These calculated values have been blurred a little, so none is exact.

The work of separation (WoS) obtained with approximate r2SCAN+rVV10 for a tin (100)/corundum-structured gallium oxide (01−12) stack (remark: this method failed a lab check: a work of adhesion's change between two substrates) is 0.70 J/m2.
The pairing energy for neutral defects (energy released on pairing) that approximate HSE06 assigns to C on Si's site next to Sn on Si's site in diamond cubic Si (Fd-3m) is about 0.6 eV.
The approximate r2SCAN+rVV10 with HSE06 band edges number for the band offset CBM(BaBiO3) − CBM(Rb2Te) of the barium bismuthate (001)/rubidium telluride (111) interface is about -1.5 eV.
The binding energy between a solute atom and a vacancy (positive if favourable) obtained with approximate r2SCAN for Ag migration by the vacancy mechanism in W (Im-3m, bcc, on W's site, paired with a vacancy of W) is 0.6 eV.
We report the approximate r2SCAN+rVV10 with HSE06 band edges n-type barrier height for Ni3Ge (100) on top of praseodymium oxychloride (001) (remark: this method failed a lab check: a barrier's change between two metals on one substrate; 4f levels left out) as 2.6 eV.
Within the approximate r2SCAN with hybrid band edges approximation, the band offset VBM(4H-SiC) − VBM(Si2Tm2O7) for 4H-SiC with an amorphous Si2Tm2O7 overlayer (remark: a learned potential made the glass; 4f levels left out) takes the value about 2.55 eV.
